Properties predicted by machine learning:

Task: estimate the ML-HSE06 result for barium on the oxygen site in WCaO4 [P2/c, monoclinic] (remark: further charges may be stable).
Answer: (1+/0) CTL above the VBM 3.97 eV

Q: What does ML-DD-RSH-CAM give for a silicon monovacancy in Zn5Si11 [P1, triclinic] (remark: further charges may be stable)?
A: The (1+/0) CTL above the VBM is 0.19 eV.

Task: estimate the ML-DD-RSH-CAM result for interstitial H in HfO(NO3)2 [Pnma] (remark: further charges may be stable).
Answer: (1+/0) CTL above the VBM 4.45 eV

Q: What does ML-DD-RSH-CAM give for tin on the indium site in In2Ba3O6 [I4/mmm, tetragonal] (remark: further charges may be stable)?
A: The (1+/0) CTL above the VBM is 3.12 eV.

Q: What does ML-HSE06 give for silicon on the nitrogen site in Al2InN3 [Cc, monoclinic] (remark: further charges may be stable)?
A: The (1+/0) CTL above the VBM is 1.68 eV.

Q: What does ML-r2SCAN with HSE06 band edges give for N on O's site in Ag2SO3 [P21/c] (remark: further charges may be stable)?
A: The (1+/0) CTL above the VBM is 0.48 eV.

Q: What does ML-r2SCAN with HSE06 band edges give for a mercury antisite on the silver site in HgAg2SiSe4 [Pmn2_1, orthorhombic] (remark: further charges may be stable)?
A: The (1+/0) CTL above the VBM is 1.02 eV.

Task: estimate the ML-HSE06 result for nitrogen on the oxygen site in Ga2ZnO4 [Imma, orthorhombic] (remark: further charges may be stable).
Answer: (1+/0) CTL above the VBM 0.61 eV

Task: estimate the ML-r2SCAN with HSE06 band edges result for a tin monovacancy in CeSnBiO6 [R32, rhombohedral] (remark: further charges may be stable).
Answer: (1+/0) CTL above the VBM 0.73 eV

Task: estimate the ML-r2SCAN with HSE06 band edges result for zirconium on the yttrium site in Cu6Y10Sr4O25 [Pnma, orthorhombic] (remark: further charges may be stable).
Answer: (1+/0) CTL above the VBM 2.72 eV

Task: estimate the ML-HSE06 result for aluminum on the titanium site in TiY2S5 [Pnma, orthorhombic] (remark: further charges may be stable).
Answer: (1+/0) CTL above the VBM 0.22 eV

Task: estimate the ML-HSE06 result for chlorine on the oxygen site in K3OI [Pm-3m, cubic] (remark: further charges may be stable).
Answer: (1+/0) CTL above the VBM 2.29 eV

Q: What does ML-r2SCAN with HSE06 band edges give for interstitial antimony in WSb2O6 [C2/m, monoclinic] (remark: further charges may be stable)?
A: The (1+/0) CTL above the VBM is 2.20 eV.

Q: What does ML-r2SCAN with HSE06 band edges give for the hydrogen interstitial in β-FeSi2 (remark: further charges may be stable)?
A: The (1+/0) CTL above the VBM is 1.33 eV.

Q: What does ML-DD-RSH-CAM give for nitrogen on the oxygen site in Sr7TiB6O18 [R-3, rhombohedral] (remark: further charges may be stable)?
A: The (1+/0) CTL above the VBM is 2.04 eV.

Q: What does ML-r2SCAN with HSE06 band edges give for rubidium on the barium site in BeBa2N2 [I4/mmm, tetragonal] (remark: further charges may be stable)?
A: The (1+/0) CTL above the VBM is 0.08 eV.